Provenance: each value below was estimated by a machine-learned model emulating the named method, and none was calculated or measured. Some random noise has been added.

When the Al_La-Zr_i complex in hexagonal La2O3 (P-3m1) is treated with ML-predicted HSE06 hybrid DFT, the E_bind (neutral defects, positive = bound) is 1.7 eV.
Our ML-predicted HSE06 hybrid DFT estimate of the binding energy (positive if they attract) (between neutral defects) for C on Y's site next to interstitial Ru in cubic Y2O3 (Ia-3) is 4.63 eV.
Density functional theory with ML-predicted HSE06 hybrid DFT puts the binding energy (neutral pair from neutral constituents, energy cost of separating the pair) for S incorporated on the N sublattice complexed with C incorporated on the B sublattice in zinc-blende boron nitride at about 3.1 eV.
What does ML-predicted HSE06 hybrid DFT give for the binding energy of the complex for neutral pair from neutral constituents (energy cost of separating the pair) of Pd on Zn's site next to interstitial Cl in zinc-blende ZnS (F-43m)? 3.6 eV.
Turning to a Ni interstitial defect complexed with a substitutional Ge impurity at the B site (Ni<sub>i</sub>–Ge<sub>B</sub>) in h-boron nitride, the ML-predicted HSE06 hybrid DFT association energy for neutral defects (isolated defects minus complex) amounts to 1.8 eV.
Checked the ML-predicted HSE06 hybrid DFT binding energy for neutral defects (positive if bound) for the W interstitial paired with an O interstitial in hexagonal La2O3 (P-3m1, no. 164) and got about 3.9 eV.
The table lists the ML-predicted HSE06 hybrid DFT Eb (isolated defects minus complex) for neutral pair from neutral constituents for interstitial C next to interstitial Fe in rutile SnO2 (P42/mnm) as about 2.4 eV.
Using ML-predicted HSE06 hybrid DFT, we find that the E$_{b}$ (neutral pair from neutral constituents, positive means attraction) for the Na$_{Ga}$–Sc$_{i}$ pair in GaSb is 2.23 eV.
For a Va_Hf-Ag_i pair in hafnium(IV) silicate (I41/amd), the binding energy (neutral pair from neutral constituents, positive = bound) expected from ML-predicted HSE06 hybrid DFT is 10.7 eV.
The binding energy E_b (neutral pair from neutral constituents, energy cost of separating the pair) obtained with ML-predicted HSE06 hybrid DFT for the Sc–Pd complex (Sc_i–Pd_i) in Si2N2O (No. 36) is 1.8 eV.
